Estimated by a model fitted to DFT

crystal, theory, remark, ideal work of separation [J/m^2]
cubic MgAu(110)/rhombohedral MgPSe3(0001) stack, ML-r2SCAN+rVV10, this method failed a lab check: work of separation, 0.46